A fitted model's guesses for materials that may not exist (not calculations)

[ML-HSE] SrNb2N4 [P2_1/c]: predicted band gap = 3.08 eV